| formula | symmetry | system | functional | remark | result |
|---|---|---|---|---|---|
| interface of NaSbO₃ with Sr₀.₅Ca₀.₅TiO₃, (001) orientation, at the in-plane lattice constant of SrTiO₃ | - | - | an ML model of a dielectric-dependent hybrid with spin–orbit coupling | this method failed a lab check | valence band step from the second layer to the first layer -1.1 eV |
| Sn(BF₄)F | Cc | - | ML-r2SCAN+rVV10 | - | hole effective mass mp* 3.1 m0 |
| NaLiIn₂Bi₆Pt₈ | P31m | - | ML-r²SCAN | - | shear modulus of elasticity 24 GPa |
| La₂CuInS₄ | Cmcm | - | ML-r²SCAN | - | formation energy per atom -1.7 eV atom⁻¹ |
| Cu3TaTeSe2S | Cm | at 300 K | ML-r²SCAN | - | lattice contribution to thermal conductivity in the isotopically pure limit 5 W/m-K |
| a-Ge₂₃.₁Mg₁₅.₄O₆₁.₅ | - | - | ML-r2SCAN+rVV10 | a learned potential made the glass | E 89 GPa |
| HoWO₄Cl | C2/m | - | ML-r²SCAN | - | shear modulus of elasticity 23 GPa |
| NiAu₂F₁₂ | R3̄ | - | ML-r2SCAN+rVV10 | - | shear modulus of elasticity 17 GPa |
| monolayer MoSe2 on Rh(110) | - | - | ML-r2SCAN+rVV10 with HSE06 band edges | this method failed a lab check | n-type SBH 0.9 eV |
| ZrPt3 on 6H-SiC(000-1) | - | - | ML-r2SCAN with HSE06 band edges | this method failed a lab check | n-type SBH 0.9 eV |
| Y7InN7 | P4/mmm | - | ML-r²SCAN | - | bulk resistivity at room temperature 36 micro-ohm cm |
| Cs₄Re₂O₉ | P1 | - | ML-r²SCAN | - | static relative permittivity 7 |